Machine-learning estimates, not calculations

Hf5Te4(100) (I4/m) grown on VNi3(001) (I4/mmm) by ML-estimated r²SCAN+rVV10 => work of separation 2.1 J/m²
Fm-3m Pt(111) on Pm-3m YMg(111) by ML-estimated r²SCAN+rVV10 => work of separation 4.5 J/m²
TaNi3(001) (Pmmn) grown on MgO(100) (Fm-3m) by ML-estimated r²SCAN+rVV10 (remark: this method failed a lab check: work of separation) => work of separation 1.1 J/m²
PdTe(10-11) (P63/mmc) grown on AgCd2GaS4(010) (Pmn21) by ML-estimated r²SCAN+rVV10 (remark: this method failed a lab check: work of separation) => work of separation 0.8 J/m²
ScB2(11-20) (P6/mmm) grown on ZnF2(101) (P42/mnm) by ML-estimated r²SCAN+rVV10 (remark: this method failed a lab check: work of separation) => work of separation 2.2 J/m²
Fm-3m ThN(100) on P42/n Zr3Ge(100) by ML-estimated r²SCAN+rVV10 => work of separation 2.3 J/m²
Sn(100)/Al-terminated 211 MAX-type Nb2AlC(0001) stack by ML-estimated r²SCAN+rVV10 (remark: this method has passed no lab check, and failed one on pairs that react) => work of separation 1.8 J/m²
YCu5(0001) (P6/mmm) grown on BaSe3(100) (P-421m) by ML-estimated r²SCAN+rVV10 (remark: this method failed a lab check: work of separation) => work of separation 2.7 J/m²